Estimated by a model fitted to DFT

We ran ML-estimated HSE06 on As replacing a C atom paired with the Si vacancy in 4H-SiC and found that its energy lowering upon pairing, As_C(+1) + v_Si(-4) → As_C–v_Si(-3) is 4.03 eV.
We ran surrogate HSE06 on Lu on Hf's site next to interstitial Cr in polar orthorhombic HfO2 and found that its binding energy of the pair in charge state -3 is -0.02 eV.
We ran ML-estimated HSE06 on the Si vacancy directly beside Al at a site normally held by Si in α-quartz SiO2 and found that its stabilization energy of the pair in Al_Si(-1) + v_Si(-4) → Al_Si–v_Si(-5) is -2.17 eV.
When a complex of beryllium replacing an aluminum atom and substitutional nitrogen on the oxygen sublattice in corundum (Al2O3) is calculated with ML-predicted HSE06, the fixed-charge binding energy for Be_Al(0) + N_O(+3) → Be_Al–N_O(+3) is 2.78 eV.